Surrogate-model predictions

Task: estimate the ML-r2SCAN+rVV10 result for a NbIr3 (100) (Pm-3m)/YRh2 (111) (Fd-3m) stack.
Answer: work of separation 4.53 J/m²